tetragonal AlInSb₂ in P4̄m2, no. 115, Y-for-Al substitution (YAl), optimal growth conditions for forming the defect | ML-r²SCAN+rVV10 with HSE06 band edges (remark: further charges may be stable) | formation energy with the Fermi level at midgap: 1.72 eV
tetragonal Sr₄P₂O(101)/orthorhombic NdGaO₃(110) junction | ML-r²SCAN+rVV10 with HSE06 band edges (remark: 4f levels left out) | hole barrier from the film into the substrate: 3.17 eV